ML estimates for real and hypothetical materials (not first-principles results).

formula & functional & remark & work of separation [J/m²] \\
\hline
P21/c As2Se3(010) covered by I4/m CsAgO(110) & ML-r2SCAN+rVV10 & this method failed a lab check & 0.28 \\
P4/mmm Ba2Nb5O9(001) covered by Pm-3m Sr3SnO(100) & ML-r2SCAN+rVV10 & this method failed a lab check & 1.66 \\
Pnma YCrO3(001) covered by Fm-3m CdO(100) & ML-r2SCAN+rVV10 & this method failed a lab check & 1.58 \\
P63/mmc MoTe2(0001) covered by P-1 HfZrO4(001) [baddeleyite (001)] & ML-r2SCAN+rVV10 & this method failed a lab check & 0.42 \\
Pm-3m SrTiO3(110) on P6322 Ni3N(0001) & ML-r2SCAN+rVV10 & this method failed a lab check & 1.86 \\
P-3m1 HfS2(0001) covered by Pbcn MgNb2O6(100) & ML-r2SCAN+rVV10 & this method failed a lab check & 0.43 \\
R-3m BaGeF6(11-20) covered by Pna21 ZnCl2(010) & ML-r2SCAN+rVV10 & this method failed a lab check & 0.37 \\
Pnnm PtO2(100) covered by F-43m BAs(111)B, lattice match 2 & ML-r2SCAN+rVV10 & this method failed a lab check & 3.55 \\
F-43m BeTe(110) covered by I4/mcm W2B(001) & ML-r2SCAN+rVV10 & this method failed a lab check & 2.14 \\
P63/mmc MoSe2(0001) covered by Pnma GeSe(001), lattice match 2 & ML-r2SCAN+rVV10 & this method failed a lab check & 0.28 \\
Fm-3m Pd(100) covered by P-6m2 TaN(10-10) & ML-r2SCAN+rVV10 & this method failed a lab check & 2.73 \\
P-3m1 Mg3Sb2(10-11) covered by I4/mmm Ca4As2O(101) & ML-r2SCAN+rVV10 & this method failed a lab check & 1.16 \\